# Output of a DFT surrogate for possibly hypothetical materials

* monolayer MoSe2 on Nb2CS2: ML-r2SCAN+rVV10 with HSE06 band edges (remark: this method failed a lab check) electron barrier 1.64 eV